{"formula": "amorphous Y21.7Si12.6Ta5.1O39.9N20.6", "xc": "ML-r2SCAN", "remark": "a learned potential made the glass", "formation energy per atom [eV atom⁻¹]": -2.7}